Compound & Space group & Case & Theory & Remark & Result \\
\hline
HfZn$_{4}$Ga$_{3}$(103) slab & I4/mmm & - & ML-r2SCAN & - & work function Φ 4.25 eV \\
MnAlF$_{5}$ & Immm & - & ML-HSE06, on the structure from r²SCAN+U & - & high-frequency dielectric constant 2.02 \\
Y$_{18}$Ge$_{73}$Te$_{9}$ glass & - & - & ML-r²SCAN with HSE06's shift & a learned potential made the glass; this method failed a lab check & estimated Tauc gap 0.94 eV \\
Ag$_{2}$ZnSiSe$_{4}$ & I$\bar{4}$ & B replacing Si (B$_{\mathrm{Si}}$) & ML-HSE06 & further charges may be stable & ε(0/+1) − E$_{v}$ 0.07 eV \\
Cr3Nb2WO12 & I41md & - & ML-r²SCAN+U+rVV10 & - & hole effective mass 2.97 m0 \\
cadmium selenide/AlAs$_{0.375}$Sb$_{0.625}$ on InP(001) & - & - & ML-HSE06 with spin–orbit coupling & this method failed a lab check & ΔE$_{c}$ (AlAs$_{0.375}$Sb$_{0.625}$ relative to CdSe) 1.11 eV \\
PtHfSe$_{4}$(0001) slab & P$\bar{3}$m1 & - & ML-r²SCAN+rVV10 & - & E$_{surf}$ 0.16 J/m2 \\
Li$_{6}$SmNa$_{12}$ & R$\bar{3}$ & - & ML-r2SCAN & 4f levels left out & estimated bandgap 0.00 eV \\
PtSbTe(201) slab & P2$_{1}$3 & - & ML-r2SCAN & - & E$_{surf}$ 0.56 J/m2 \\
Si0.78125Ge0.21875/Si0.0625Ge0.84375Sn0.09375 on Si0.8125Ge0.1875(110) & - & - & ML-HSE06 with spin–orbit coupling & this method failed a lab check & ΔE$_{c}$ (Si$_{0.0625}$Ge$_{0.84375}$Sn$_{0.09375}$ relative to Si$_{0.78125}$Ge$_{0.21875}$) -0.04 eV \\
nickel germanide/c-BN (110) & - & - & ML-r2SCAN & - & specific interface energy γ$_{i}$ 3.90 J/m2 \\
tetragonal strontium hydride chloride (001)/hexagonal molybdenum diselenide (0001) interface & - & - & ML-r²SCAN+rVV10 & this method failed a lab check & interface separation energy 0.25 J/m2 \\